Calculated results with some random noise added

| crystal | space group | system | theory | remark | result |
|---|---|---|---|---|---|
| bixbyite In2O3 | - | W on the In site paired with a V_In vacancy | approximate HSE06 | the host may rearrange around W_In–v_In(+3) | pair binding energy (W_In(+3) + v_In(0) → W_In–v_In(+3)) 1.43 eV |
| zinc-blende GaP | - | N on P's site next to a vacancy of Ga | approximate HSE06 | N_P–v_Ga can rearrange into a lower defect; v_Ga can rearrange into a lower defect | energy released by the reaction N_P(0) + v_Ga(-3) → N_P–v_Ga(-3) 0.28 eV |
| monoclinic ZrO2 | P21/c | Cl on O's site next to interstitial O | approximate HSE06 | Cl_O–O_i(+5) has rearranged away from the named sites; the host may rearrange around Cl_O–O_i(+5); Cl_O–O_i(+5) may not be converged; Cl_O–O_i(+3) has rearranged away from the named sites | transition level above valence band (+5/+3) 0.19 eV |
| BeO | P63mc | vanadium migration by the interstitial mechanism, wurtzite, charge +2, unpaired electrons: 3 | approximate hybrid DFT (HSE06) | - | 2D migration barrier in the (0 0 1) plane 1.8 eV |
| BN | F-43m | mobile interstitial F with charge -1, zinc-blende | approximate r2SCAN | r2SCAN's barrier changed by -0.42 eV from the smaller supercell to the larger, so it may not be converged in the cell's size | hopping barrier for long-range diffusion (in all three dimensions) 0.6 eV |
| α-quartz SiO2 | P3221 | complex of a C_O substitution and a vacant oxygen site | approximate HSE06 | C_O–v_O(-1) has rearranged away from the named sites; C_O–v_O(-2) has rearranged away from the named sites | -1/-2 ionization level above the VBM 6.33 eV |
| LaAlO3 | R-3c | interstitial Na diffusion, rhombohedral, charge +1 | approximate r2SCAN | - | rate-limiting migration barrier (in all three dimensions) 0.92 eV |
| monoclinic HfO2 | P21/c | one Ti atom in place of a host Hf atom paired with Sc on the Hf sublattice at nearest-neighbour distance | approximate HSE06 | - | location of ε(-2/-3) above the valence band edge 5.76 eV |
| silicon | - | carbon substituting for silicon next to an O_i interstitial | approximate HSE06 | - | neutral binding energy -0.19 eV |
| bulk 2H-MoS2 | - | P on S's site next to a vacancy of S | approximate HSE06 | P_S–v_S(-2) has its parts in two layers | pair binding energy (P_S(-1) + v_S(-1) → P_S–v_S(-2)) 0.06 eV |
| beta-Ga2O3 | C2/m | complex of a vacancy left by a missing Ga atom and the Al-on-Ga substitution at nearest-neighbour separation | approximate HSE06 | the host may rearrange around Al_Ga–v_Ga(-2); Al_Ga–v_Ga can rearrange into a lower defect | thermodynamic charge transition level (-1/-2) from the valence band 1.76 eV |
| bixbyite Y2O3 | - | Al on Y's site next to F on O's site | approximate HSE06 | - | binding energy when E_F lies at the host's own trapped hole's level -0.25 eV |
| hafnon, HfSiO4 | - | K_i carrying total charge +1 | approximate r2SCAN | - | diffusion barrier (along [0 0 1]) 0.01 eV |
| α-Al2O3 | - | nearest-neighbor pair of an O_i interstitial and silicon on the aluminum site | approximate HSE06 | - | transition level for +1/-1 relative to the VBM 3.65 eV |
| zinc-blende ZnSe | - | mobile interstitial K [+1] | approximate HSE06 | - | migration barrier (in all three dimensions) 0.67 eV |
| 4H-SiC | - | silicon at a carbon site paired with a carbon vacancy | approximate HSE06 | Si_C–v_C(-2) can rearrange into a lower defect; Si_C–v_C can rearrange into a lower defect | charge-conserving binding energy for Si_C(0) + v_C(-2) → Si_C–v_C(-2) 1.45 eV |
| B1 MgO | - | nearest-neighbor pair of a missing O atom and substitutional Ga on the Mg sublattice | approximate HSE06 | - | binding energy associated with Ga_Mg(+1) + v_O(0) → Ga_Mg–v_O(+1) 0.22 eV |
| wurtzite AlN | P63mc | As at a N site | approximate HSE06 | As_N can rearrange into a lower defect | E_C − ε(+3/+2) 5.47 eV |
| ZB GaAs | - | nearest-neighbor pair of Te substituting for As and an In_Ga substitution | approximate HSE06 | - | stabilization energy of the pair in In_Ga(0) + Te_As(+1) → In_Ga–Te_As(+1) 0.21 eV |
| WSe2 | P63/mmc | migration of interstitial Al, bulk 2H, charge +1 | approximate r2SCAN | - | migration barrier (within the (0 0 1) plane) 1.4 eV |
| diamond | - | complex of a vacant C site and N on the C sublattice at nearest-neighbour separation | approximate HSE06 | - | neutral complex dissociation energy 4.11 eV |
| zinc-blende InP | - | Be substituting for In immediately neighbouring one Mg atom in place of a host In atom | approximate HSE06 | - | binding energy for all-neutral constituents 0.08 eV |
| Si3N4 | P63/m | Cr migration by the interstitial mechanism, β-phase, charge +2, unpaired electrons: 4 | approximate r2SCAN | - | kinetic barrier to long-range diffusion (along [0 0 1]) 0.58 eV |
| AlAs | F-43m | interstitial Ni atoms [0], zinc-blende | approximate HSE06 | - | migration enthalpy (in all three dimensions) 0.47 eV |